ML estimates for real and hypothetical materials.

We ran ML-r2SCAN+rVV10 with HSE06 band edges on Bi(0001) on ZrO2(210) (polar orthorhombic hafnia structure) and found that its n-type Schottky barrier is 2.22 eV.